Machine-learning estimates, not calculations

estimated HSE06 run on c-Si, first-neighbour pair formed by the In-on-Si substitution and Zn occupying one Si site finished: binding energy (positive if they attract) (Fermi level at mid-gap) = 0.84 eV
ML-HSE06 run on cubic Sc2O3 (Ia-3), Si_Sc-Ta_Sc pair finished: neutral complex dissociation energy = 0.81 eV
ML-predicted HSE06 run on rutile SnO2, Si_Sn substitutional defect directly beside Al at a site normally held by Sn finished: energy lowering upon pairing, Al_Sn(0) + Si_Sn(0) → Al_Sn–Si_Sn(0) = 0.51 eV
ML-predicted HSE06 run on rock-salt MgO, nitrogen replacing an oxygen atom next to interstitial fluorine finished: charge-conserving binding energy for N_O(0) + F_i(-1) → N_O–F_i(-1) = 0.41 eV